Learned estimates of DFT results for materials that may not exist (not calculations)

Calculations on Hf8C3N2 [C2/m, monoclinic] with ML-r2SCAN yield a predicted band gap E_g of 0.00 eV.